Surrogate-model predictions

1. WS2 [P63/mmc], interstitial Ta diffusion, bulk 2H, charge -1: estimated HSE06 migration enthalpy 1.59 eV
2. SiC [P63mc], vacancy-mediated Ca diffusion, 4H, on Si's site, paired with a vacancy of Si, charge 0: surrogate r2SCAN migration barrier 5.05 eV
3. cubic BAs [F-43m], substitutional S on the As site immediately neighbouring substitutional Cl on the As site: ML-estimated HSE06 (remark: shallow levels aren't counted) E(+3/+2) − E_VBM 0.08 eV
4. AlN, Al-site Sr with an adjacent Al vacancy in the -4 charge state, wurtzite: estimated HSE06 kinetic barrier to long-range diffusion 2.88 eV
5. zinc-blende InP, Ge_In-H_i complex: ML-predicted HSE06 complex binding energy with E_F at the valence band's top -0.19 eV
6. alpha-Al2O3 [R-3c], one Li atom in place of a host Al atom immediately neighbouring the Si-on-Al substitution: ML-estimated HSE06 binding energy with the Fermi level at the conduction band's bottom -0.91 eV
7. bixbyite In2O3, nearest-neighbour pair of the Cr_i defect and one Cl atom in an interstitial position: ML-HSE06 (remark: shallow levels aren't counted) transition level below conduction band (+3/+2) 0.82 eV
8. zinc-blende ZnS [F-43m], B_Zn-N_S complex: ML-HSE06 charge-conserving binding energy for B_Zn(+1) + N_S(-1) → B_Zn–N_S(0) 0.85 eV
9. wurtzite GaN, nearest-neighbor pair of Si on the N site and Fe substituting for Ga: ML-estimated HSE06 binding energy of the +2 complex 1.49 eV
10. monoclinic ZrO2, Ba on Zr's site next to interstitial Ni: ML-HSE06 charge-neutral pair binding energy 3.56 eV
11. alpha-quartz SiO2 [P3221], Y-on-Si substitution with Al at a site normally held by Si as its nearest neighbour: surrogate HSE06 (remark: shallow levels aren't counted) thermodynamic 0/-1 level above the valence band 1.89 eV
12. zinc-blende GaP [F-43m], Ag_Ga-V_P pair: estimated HSE06 stabilization energy of the pair in Ag_Ga(0) + v_P(+1) → Ag_Ga–v_P(+1) 2.24 eV
13. cubic Y2O3 [Ia-3], Y monovacancy with a single Cd atom replacing Y as its nearest neighbour: ML-predicted HSE06 binding energy of the 0 complex 1.18 eV
14. beta-Ga2O3, Co at an interstitial site and Si at a site normally held by Ga side by side: ML-HSE06 binding energy (positive if they attract) (Si_Ga(+1) + Co_i(+2) → Si_Ga–Co_i(+3)) -0.84 eV
15. diamond, interstitial H immediately neighbouring B at a site normally held by C: surrogate HSE06 binding energy (positive if they attract) (between neutral defects) 3.61 eV
16. silicon, O on Si's site next to interstitial Fe: surrogate HSE06 (remark: shallow levels aren't counted) E_C − ε(+1/0) 0.73 eV
17. zinc-blende GaSb [F-43m], Ga vacancy beside Sn on the Ga site: estimated HSE06 neutral-state association energy 1.03 eV
18. Hf0.5Zr0.5O2 in hafnia's polar orthorhombic form, with Hf and Zr in alternate (001) planes, gallium in place of one hafnium atom beside beryllium substituting for zirconium: ML-estimated HSE06 binding energy of the -5 complex -0.3 eV
19. diamond-cubic Ge [Fd-3m], Ge interstitial and the B-on-Ge substitution side by side: ML-predicted HSE06 complex binding energy with E_F at the valence band's top 1 eV
20. molybdenite (MoS2) [P63/mmc], nearest-neighbor pair of substitutional Ti on the Mo sublattice and Hf substituting for Mo: ML-HSE06 binding energy when E_F lies at the valence band's top 0.17 eV
21. cubic Sc2O3 [Ia-3], one Li atom in an interstitial position and the Si_O substitutional defect side by side: ML-HSE06 association energy for Si_O(0) + Li_i(+1) → Si_O–Li_i(+1) 0.44 eV
22. HfO2 [Pca21], nitrogen migration by the interstitial mechanism, polar orthorhombic, charge +3: estimated HSE06 migration barrier 1.14 eV
23. In0.5Ga0.5As, with In and Ga in alternate (001) planes (the real alloy is mostly random), nearest-neighbour pair of the C_As substitutional defect and a single Cu atom replacing Ga: estimated HSE06 binding energy associated with C_As(-1) + Cu_Ga(0) + h⁺ → C_As–Cu_Ga(0) -0.14 eV
24. bulk hexagonal BN, P_B-Be_i pair: ML-predicted HSE06 (remark: shallow levels aren't counted) ε(-1/-2) above the valence band maximum 5.2 eV